Estimates, from a fitted model

It is well established that the ML-estimated Poisson ratio of K4RuCl8 is 0.32.

In the case of Ni<sub>7</sub>P<sub>4</sub>, the room-temperature ML-estimated melting point is 1600 K.

In1.5Cu0.5Se2.05 has a room-temperature ML-estimated bandgap of 1.17 electron volts.

Cs<sub>3</sub>Tm<sub>2</sub>Cu<sub>4</sub>I<sub>13</sub>    ML-estimated mean atomic volume    36.4 Å³ per atom